# Values estimated by a neural network for known or invented materials

formula  space group  functional  remark  result
Nb3CrMn2  #123  ML-DFT (r2SCAN)  -  incompressibility 215 GPa
MnAsO4·H2O  #15  ML-r2SCAN+U  -  static dielectric constant 7.7
Si9O4N7(100) surface  #4  ML-DFT (r2SCAN)  -  E_vac − E_VBM 5.56 eV
amorphous As7Se3  -  ML-r2SCAN+rVV10  a learned potential made the glass  ΔE_form 0.05 eV/atom